ML-DFT-r2SCAN predicts that Cs3Rb6Zn4Cl3O10 (Cm) has a bulk elastic modulus of 28.2 GPa.